Estimated by a model fitted to DFT

Sc2O3, Mn_Sc with a neighbouring V_Sc carrying total charge +1, bixbyite by surrogate r2SCAN → migration energy 3.04 eV
rutile SnO2, Ge interstitial [+2] by ML-predicted r2SCAN → kinetic barrier to long-range diffusion 1.11 eV
β-Ga2O3, +3 state of N on O moving with a neighbouring V_O by ML-r2SCAN → migration enthalpy 1.9 eV
silicon, +1 state of diffusing Zn interstitials by surrogate HSE06 → migration barrier 0.48 eV